Approximate values from a learned model for known or invented materials (not first-principles results).

ML-DFT (r2SCAN) run on Ti2Ta4Ca2Sr2K2O19 (P-1), (031) slab finished: IP = 5.81 eV
ML-r2SCAN+rVV10 run on samarium gallium sulfide (SmGaS3) (Pmc2_1), (010) slab (remark: 4f levels left out) finished: IP = 6.71 eV
ML-DFT (r2SCAN) run on Al2GaBO6 (Pnma), (101) slab finished: IP = 7.12 eV
ML-r2SCAN+rVV10 run on Ba4P2O (I-42d), (100) slab finished: IP = 2.55 eV
ML-r2SCAN+U+rVV10 run on RhGaO3 (R-3c), (10-14) surface finished: IP = 5.94 eV
ML-r2SCAN+rVV10 run on SnCdTlCsTe4 (I222), (110) slab finished: IP = 4.04 eV
ML-r2SCAN+U run on C7H14MnO12 (P-1), (010) slab finished: IP = 5.15 eV
ML-r2SCAN+rVV10 run on scandium tantalum oxide (Sc3TaO7) (R32), (0001) slab finished: IP = 7.04 eV
ML-DFT (r2SCAN) run on sodium calcium aluminum nitride (NaCaAl3N4) (I4_1/a), (100) slab finished: IP = 2.61 eV
ML-DFT (r2SCAN) run on Sm3GeS6Cl (P2_1), (20-1) slab (remark: 4f levels left out) finished: IP = 6.16 eV
ML-r2SCAN+rVV10 run on strontium tin oxide (SrSnO3) (C2/c), (11-1) slab finished: IP = 5.63 eV
ML-r2SCAN+rVV10 run on In3AsSe6 (Pca21), (010) surface finished: IP = 5.82 eV
ML-r2SCAN+rVV10 run on Ba4Si3O10 (Cmce), (223) slab finished: IP = 4.77 eV
ML-r2SCAN+rVV10 run on InP (I-42d), (110) surface finished: IP = 5.45 eV
ML-r2SCAN+rVV10 run on lithium osmium oxide (LiOsO3) (R-3c), (01-12) slab finished: IP = 5.09 eV
ML-r2SCAN+rVV10 run on Ag2Sb2S5 (P-1), (10-1) slab finished: IP = 5.21 eV